| formula | symmetry | method | mean lattice thermal conductivity with one isotope of each element at 300 K by the Boltzmann equation in r2SCAN [W/(m K)] |
|---|---|---|---|
| ZnSiO3 | I4/m | ML-r2SCAN | 3.19 |